Er5Mg5Zr3Ir3C16 (space group P4/mmm), (210) surface
functional: ML-r²SCAN
H adsorption energy (r2SCAN): -0.97 eV

Ti₄MnPd (space group No. 1), (101̄) surface
functional: ML-r²SCAN
*NH₃ adsorption energy ΔE from r2SCAN: -1.22 eV

Hf₂ZnGe₄ (space group No. 63), (130) surface
functional: ML-RPBE
DFT-RPBE adsorption energy E_ads of H: -0.23 eV

Au₆Cu (space group No. 63), (110) surface
functional: ML-RPBE
RPBE Ead(NH₂): 0.69 eV

SrMn2B6 (space group Immm), (130) surface
functional: ML-r²SCAN
O adsorption energy (r2SCAN): -1.89 eV

AgCd (space group No. 221), (110) surface
functional: ML-RPBE
DFT-RPBE adsorption energy E_ads of H: 0.38 eV

SrPtAl₃ (space group No. 62), (101) surface
functional: an ML model of the study of adsorption in HSE06 (starting from r²SCAN's structures)
DFT-HSE06 adsorption energy of atomic fluorine: -2.36 eV

Al₃YBN₃ (space group No. 10), (001) surface
functional: ML-RPBE
RPBE Ead(CO): -0.84 eV

Sb₄Se₃O₃ (space group No. 11), (103) surface
functional: ML-BEEF-vdW, on RPBE's structures
ΔE_CO* (BEEF-vdW): -0.17 eV

AgMo₁₈Au₂Se₂₄ (space group No. 71), (001) surface
functional: ML-RPBE
DFT-RPBE adsorption energy E_ads of O: 1.28 eV

Sb₈Au₇S₁₅ (space group No. 6), (001) surface
functional: ML-RPBE
RPBE Ead(CO): -0.14 eV

ZrO₂ (space group No. 205), (111) surface
functional: an ML model of the study of adsorption in HSE06+D4 (starting from r²SCAN+rVV10's structures)
E_ads of CO (HSE06+D4): -0.49 eV

Ti₂Au₂In (space group No. 127), (201) surface
functional: ML-BEEF-vdW, on RPBE's structures
E_ads(H) from BEEF-vdW: -0.49 eV

Mo₂O₃ (space group No. 11), (112) surface
functional: ML-RPBE
DFT-RPBE adsorption energy E_ads of Cl: -1.43 eV

TiS (space group P-6m2), (10-11) surface
functional: ML-RPBE
DFT-RPBE adsorption energy E_ads of N: -1.86 eV

YAuAs (space group No. 186), (101̄0) surface
functional: ML-RPBE
DFT-RPBE adsorption energy E_ads of H: -0.39 eV

Co₂CrN₃ (space group No. 44), (101) surface
functional: ML-RPBE
DFT-RPBE adsorption energy E_ads of H: -0.56 eV

AlMo (space group No. 65), (100) surface
functional: ML-BEEF-vdW, on RPBE's structures
E_ads(N) from BEEF-vdW: -1.13 eV

CuSn (space group No. 194), (112̄4) surface
functional: ML-BEEF-vdW, on RPBE's structures
E_ads(H) from BEEF-vdW: 0.22 eV

Ca₄N₂S (space group No. 62), (010) surface
functional: an ML model of the study of adsorption in HSE06 (starting from r²SCAN+rVV10's structures)
DFT-HSE06 adsorption energy of atomic oxygen: -0.32 eV

Hf₃TaP₄ (space group No. 221), (100) surface
functional: ML-BEEF-vdW, on RPBE's structures
E_ads(N) from BEEF-vdW: -0.48 eV

YCo₂CP (space group No. 63), (130) surface
functional: ML-r²SCAN
O adsorption energy (r2SCAN): -1.31 eV

CaBrPd (space group No. 63), (010) surface
functional: ML-RPBE
DFT-RPBE adsorption energy E_ads of S: 0.13 eV

HgNiIn (space group No. 189), (112̄1) surface
functional: ML-r²SCAN
O adsorption energy (r2SCAN): 0.61 eV